| compound | space group | theory | estimated bandgap [eV] |
|---|---|---|---|
| TlOF | Pmn21 | ML-hybrid DFT (HSE06) | 0.8 |
| Sc3CdH5O5 | Cm | ML-DD-r2SCANH with spin-orbit coupling | 5.2 |
| K4O12Pa3U | Im-3m, cubic | ML-hybrid DFT (HSE06) | 3.9 |
| AlNaP4Si2 | I-42m, tetragonal | ML-HSE06+D3 | 1.1 |
| Rb2Hf2MnSe2S4 | Cmm2 | an ML model of an optimally tuned hybrid | 2.5 |
| Ga11Al12Ge2As23 | P3m1 | ML-GW (G0W0@r2SCAN) | 1.0 |
| Li4S4Ti | Pc, monoclinic | ML-hybrid DFT (HSE06) | 3.5 |
| Ga2Sn2S3 | C2/c | ML-hybrid DFT (HSE06) | 0.3 |